Formula & Symmetry & Method & Estimated band gap [eV] \\
\hline
Hg2PtO3 & Cc & ML-r²SCAN+rVV10 & 0.48 \\
NaGdGe$_{28}$Se$_{6}$S$_{24}$ & No. 2 & ML-r2SCAN & 1.31 \\
TiNRuGa & No. 119 & ML-r2SCAN & 0.00 \\
AgZnBSe$_{3}$ & No. 33 & ML-r²SCAN+rVV10 & 1.89 \\